According to ML-r2SCAN+rVV10, BaCu3S3 (P63/m) has a plasma frequency of 2.04 eV.
According to ML-r²SCAN, Pd2IrSnC (P4/mmm, No. 123) has a plasma frequency of 4.22 eV.
At the ML-r²SCAN level, YbCeNi2H8 (Immm, No. 71) shows a plasma frequency of 1.73 eV.
According to ML-r²SCAN, V2MoCo9 (P4/mmm, No. 123) has a plasma frequency of 3.61 eV.
At the ML-r²SCAN level, Ba2InAl4Si3 (P-4m2) shows a plasma frequency of 4.77 eV.
At the ML-r²SCAN level, ScCo4B2 (Cmmm) shows a plasma frequency of 4.59 eV.
According to ML-r²SCAN, La2Rh3PtSn4 (P-4m2, No. 115) has a r2SCAN plasma frequency of 3.89 eV.
According to ML-r²SCAN, Sc2Rh2Zn (C2/c, No. 15) has a plasma frequency of 2.74 eV.
At the ML-r²SCAN level, La2ZnCoPd8 (P2/m) shows a plasma frequency of 2.79 eV.
According to ML-r²SCAN, Mg13In4Al12 (I-43m, No. 217) has a plasma frequency of 4.69 eV.
At the ML-r²SCAN level, Mg6Fe3Co5 (P-6m2) shows a plasma frequency of 4.06 eV.
At the ML-r²SCAN level, BaRhIrGa2 (P-1) shows a plasma frequency of 2.17 eV.